Estimated by a model fitted to DFT

Within estimated r2SCAN+rVV10, the Zr(0001)–LiGaO2(010) interface (remark: this method failed a lab check: a work of adhesion's change between two substrates) is found to have an interface separation energy of 3.38 J/m^2.

Within estimated r2SCAN+rVV10, rock-salt LiI(100) on a cubic SrS(100) substrate is found to have a work of separation per unit area of 0.66 J/m^2.

monoclinic MoO2(010) on a cubic ThN(111) substrate was studied in estimated r2SCAN+rVV10, where its work of separation per unit area equals 3.57 J/m^2.

Within estimated r2SCAN+rVV10, tetragonal CoPt(001) on a cubic Cu3TaSe4(100) substrate (remark: this method failed a lab check: work of separation) is found to have a work of separation per unit area of 1.87 J/m^2.